Surrogate-model predictions

lanthanum phosphide (100) grown on silicon diselenide (010); ML-r2SCAN+rVV10; work of separation 0.42 J/m2
Pmmn Cu3Al(100) on P63/mmc Tm(10-10); ML-r2SCAN+rVV10; work of separation 2.92 J/m2